Surrogate-model predictions

## Cmcm ScSi(010) on P4/nmm TmOI(001)
ML-r2SCAN+rVV10 results
remark: this method failed a lab check: work of separation
work of separation: 0.6 J/m²

## chalcopyrite AgGaTe<sub>2</sub>(110)/rhombohedral CuFeO<sub>2</sub>(01-12) interface
ML-r2SCAN+rVV10 results
work of separation: 0.7 J/m²